Compound	Space group	Case	Theory	E_form [eV]
Zr6Ni17Ge7	I4mm	neutral Ni vacancy, Ni-rich	ML-DFT-r2SCAN	0.31
tetragonal calcium lanthanum indium oxide Ca₃LaInO₄	I4mm, tetragonal	neutral vacancy on the Ca sublattice (VCa), under calcium-rich conditions	ML-DFT-r2SCAN	2.78